# Surrogate-model predictions (not first-principles results)

Formula & Symmetry & System & Functional & Remark & Result \\
\hline
GaAs0.0625P0.9375/AlAs0.5625Sb0.4375 on In0.125Ga0.875P(001) & - & - & ML-HSE06 + spin-orbit coupling & this method failed a lab check & valence band offset (GaAs₀.₀₆₂₅P₀.₉₃₇₅ relative to AlAs₀.₅₆₂₅Sb₀.₄₃₇₅) -0.7 eV \\
Sr2MgIn3Al4 & P-4m2 & - & ML-r²SCAN & - & incompressibility 50 GPa \\
PtIn2 on InAs(001) & - & - & ML-r²SCAN & - & specific interfacial energy 0.9 J m-2 \\
La₃Pd₅Si & Imma, no. 74 & - & ML-r²SCAN+rVV10 & - & incompressibility 100 GPa \\
TlCs(SO₄)₂ & C2/m, no. 12 & - & ML-HSE06 & - & predicted bandgap 4.1 eV \\
NaTaO3 & Pm-3m & (111) surface & ML-r²SCAN & - & E_vac − E_VBM 6.4 eV \\
MnO₂ (manganese(IV) oxide) & I4₁/a, no. 88 & (101) facet, from the bulk band edges & ML-HSE06 & - & E_vac − E_VBM 8.5 eV \\
C₃H₇O₅P (010) & P2₁/c, no. 14 & - & ML-r²SCAN+rVV10 & - & E_vac − E_VBM 6.9 eV \\